# Surrogate-model predictions for known or invented materials

With ML-DFT (r2SCAN), we obtain for the (221) face of Nb3Ge (niobium-germanium) (#223) an azimuthally averaged tensile surface stress of 2.08 N/m.

Calculations on the (0001) face of Ti5Sn3S (#193) with ML-DFT (r2SCAN) yield an azimuthally averaged tensile surface stress of 1.22 N/m.

With ML-DFT (r2SCAN), we obtain for the (11-1) face of SrAgIr2F14 (#1) an azimuthally averaged tensile surface stress of 0.30 N/m.

Calculations on the (10-10) surface of Ti6ZnIn (P63/mmc) with ML-DFT (r2SCAN) yield an azimuthally averaged tensile surface stress of 1.52 N/m.

With ML-DFT (r2SCAN), we obtain for the (105) surface of Ba3In2O5H2 (I4/mmm) an azimuthally averaged tensile surface stress of 0.41 N/m.

Calculations on the (011) face of SrSc2Te2S2 (#66) with ML-r2SCAN+rVV10 yield an azimuthally averaged tensile surface stress of 0.89 N/m.

With ML-r2SCAN+rVV10, we obtain for the (100) surface of La6RhTe2 (Pnma) an azimuthally averaged tensile surface stress of 0.38 N/m.

With ML-DFT (r2SCAN), we obtain for the (10-10) face of CdGa3As3Te (#186) an azimuthally averaged tensile surface stress of 0.49 N/m.

With ML-DFT (r2SCAN), we obtain for the (100) face of SrPdRu3O7 (#47) an azimuthally averaged tensile surface stress of 0.01 N/m.

Calculations on the (102) surface of CuMo6Se6 (I4/mcm) with ML-r2SCAN+rVV10 yield an azimuthally averaged tensile surface stress of -0.03 N/m.

With ML-DFT (r2SCAN), we obtain for the (102) surface of Ni5Be4Zn (P4/mmm) an azimuthally averaged tensile surface stress of 2.64 N/m.

With ML-DFT (r2SCAN), we obtain for the (010) face of CoAl (cobalt aluminide) (#63) an azimuthally averaged tensile surface stress of 2.39 N/m.